{"formula": "Ba3Pd2Ge4", "sg": "C2/m, No. 12", "xc": "ML-r2SCAN", "formation energy from the elements [eV/atom]": -0.73}
{"formula": "La4CoAl", "sg": "P21/m, No. 11", "xc": "ML-r²SCAN, from the Fermi surface", "average plasma frequency ωp [eV]": 2.16}
{"formula": "MgTiO3", "sg": "R3c, No. 161", "case": "niobium incorporated on the titanium sublattice (Nb_Ti)", "xc": "ML-HSE06", "remark": "further charges may be stable", "(0/+) level relative to the valence band maximum [eV]": 4.40}
{"formula": "amorphous indium hafnium titanium oxide (In0.84Hf0.11Ti0.05O1.58)", "xc": "ML-r2SCAN", "remark": "a learned potential made the glass", "static dielectric constant": 17.4}
{"formula": "C7H10N2O", "sg": "Pca21, No. 29", "case": "(110) facet", "xc": "ML-r²SCAN+U", "valence band maximum below the vacuum level [eV]": 5.38}
{"formula": "amorphous Te-Ge-Si (19 at.% Ge and 5 at.% Si, balance Te)", "xc": "ML-r²SCAN+D3", "remark": "a learned potential made the glass", "E_form [eV/atom]": 0.07}
{"formula": "VMn2CoGa4", "sg": "P4/mmm, No. 123", "case": "Co_Ga–Ga_Co double antisite, charge: 0", "xc": "ML-r2SCAN", "formation energy of a close antisite pair [eV]": 0.75}
{"formula": "Mg4HgCd4S9", "sg": "P3m1, No. 156", "case": "(11-20) facet, from the bulk band edges", "xc": "ML-HSE06", "valence band maximum below the vacuum level [eV]": 6.34}
{"formula": "LaAuO3", "sg": "P21/c, No. 14", "case": "(010) facet, from the bulk band edges", "xc": "ML-HSE06", "valence band maximum below the vacuum level [eV]": 6.61}
{"formula": "Rb8(N3)7(OH)", "sg": "Pmm2, No. 25", "case": "(110) facet", "xc": "ML-r2SCAN", "E_surf [J/m²]": 0.20}
{"formula": "amorphous Ca-Zr-Ti (37 at.% Zr and 22 at.% Ti, balance Ca)", "xc": "ML-r2SCAN", "remark": "a learned potential made the glass", "E_form [eV/atom]": 0.27}
{"formula": "SrZr0.25Hf0.75O3/YScO3 heterojunction (substrate: La0.5Y0.5ScO3(001))", "xc": "an ML model of a dielectric-dependent hybrid + SOC", "remark": "this method failed a lab check", "barrier height for electrons going from the first layer to the second layer [eV]": 0.90}
{"formula": "Sr3TmTa3Si4B8", "sg": "P21, No. 4", "xc": "ML-r2SCAN", "remark": "4f levels left out", "predicted bandgap energy [eV]": 0.00}
{"formula": "ScNi2Ga/diamond(110) interface", "xc": "ML-r²SCAN with HSE06 band edges", "remark": "this method failed a lab check", "n-type SBH [eV]": 4.21}
{"formula": "CoPtGe2", "sg": "Pmc21, No. 26", "xc": "ML-r2SCAN", "plasma frequency ωp [eV]": 3.00}
{"formula": "GaAs3O9", "sg": "C2/c, No. 15", "xc": "ML-r²SCAN+rVV10", "G-modulus [GPa]": 36.2}
{"formula": "amorphous Te-Si-W (28 at.% Si and 20 at.% W, balance Te)", "xc": "ML-r2SCAN", "remark": "a learned potential made the glass", "static dielectric constant": 13.7}
{"formula": "LiNiAl2", "sg": "Cmcm, No. 63", "xc": "ML-r²SCAN, quasi-harmonic to first order", "mean linear thermal expansion coefficient at 300 K from r2SCAN [10⁻⁶/K]": 14.7}
{"formula": "bilayer HfS", "xc": "ML-r²SCAN+rVV10", "remark": "this method failed a lab check", "work of adhesion (Wad) [J/m²]": 0.520}
{"formula": "AlO2H(100) [Pnma] covered by MoS2(0001) [R3m]", "xc": "ML-r²SCAN+rVV10", "remark": "this method failed a lab check", "ideal work of separation (W_sep) [J/m²]": 0.31}
{"formula": "Cd0.9375Mg0.0625Te/Hg0.25Zn0.0625Cd0.6875Te on CdTe(001)", "xc": "ML-HSE06 + SOC", "remark": "this method failed a lab check", "barrier height for holes going from the first layer to the second layer [eV]": -0.18}
{"formula": "BaZn3(AgH2)3F5", "sg": "P1", "xc": "ML-HSE06", "predicted bandgap energy [eV]": 2.92}
{"formula": "Tl/a-HfSiO4, interfacial oxygen 2 nm⁻²", "xc": "ML-r2SCAN", "remark": "a learned potential made the glass", "unrelaxed work of adhesion [J/m²]": 1.08}
{"formula": "In3Ga3As2P4", "sg": "I-42d, No. 122", "xc": "ML-r2SCAN", "ε_inf": 10.3}
{"formula": "Ba2CaTeO6", "sg": "R-3, No. 148", "xc": "ML-r2SCAN", "directionally averaged lattice thermal conductivity κl at 300 K for a monoisotopic composition (Peierls–Boltzmann equation, r2SCAN) [W/mK]": 1.39}
{"formula": "HfTiCoSi2", "sg": "C2/m, No. 12", "xc": "ML-r2SCAN", "bulk modulus [GPa]": 173}
{"formula": "Ce2RhIn8", "sg": "P4/mmm", "xc": "ML-r2SCAN", "G-modulus [GPa]": 40.2}
{"formula": "SrSc4Be2Al2O12", "sg": "R3m", "xc": "ML-r2SCAN", "valence-band hole effective mass [m_e]": 2.47}
{"formula": "Ba4Zn", "sg": "I4/mmm, No. 139", "case": "(105) facet", "xc": "ML-r2SCAN", "E_surf [J/m²]": 0.36}
{"formula": "TaSe2/1L-WSi2N4", "xc": "ML-r²SCAN+rVV10 with HSE06 band edges", "remark": "this method failed a lab check", "n-type SBH [eV]": 2.33}
{"formula": "Co(H2PO2)Cl·H2O", "sg": "Pbca", "xc": "ML-r²SCAN+U+rVV10", "valence-band hole effective mass [m_e]": 9.0}
{"formula": "Fe(100)/1L-GeSe", "xc": "ML-r²SCAN+rVV10", "rigid work of separation [J/m²]": 3.53}